Machine-learning estimates, not calculations

the YP(100)/PdCu<sub>3</sub>(100) interface was studied in ML-predicted r2SCAN+rVV10, where its work of separation per unit area equals 2.22 J/m^2.
Within ML-predicted r2SCAN+rVV10, the YPt<sub>3</sub>(110)/CdBr<sub>2</sub>(0001) interface (remark: this method failed a lab check: work of separation) is found to have a work of separation per unit area of 0.85 J/m^2.
Fm-3m LaMg3(111) on P63/mmc Ti2AlC(0001) was studied in ML-predicted r2SCAN+rVV10, where its work of separation per unit area equals 2.59 J/m^2.
the LaS(100)/InN(10-10) interface was studied in ML-predicted r2SCAN+rVV10 (remark: this method failed a lab check: work of separation), where its work of separation per unit area equals 1.66 J/m^2.
the Hf<sub>2</sub>Si(001)/Ag<sub>2</sub>SiS<sub>3</sub>(001) interface was studied in ML-predicted r2SCAN+rVV10 (remark: this method failed a lab check: work of separation), where its work of separation per unit area equals 2.69 J/m^2.
Within ML-predicted r2SCAN+rVV10, the YAg(110)/MgI<sub>2</sub>(0001) interface (remark: this method failed a lab check: work of separation) is found to have a work of separation per unit area of 0.34 J/m^2.
Pm-3m ScPd3(100) on I-4 ZnIn2Se4(001) was studied in ML-predicted r2SCAN+rVV10 (remark: this method failed a lab check: work of separation), where its work of separation per unit area equals 2.14 J/m^2.
Within ML-predicted r2SCAN+rVV10, Fm-3m Ca(110) on Pm-3m RuAl(100) is found to have a work of separation per unit area of 3.09 J/m^2.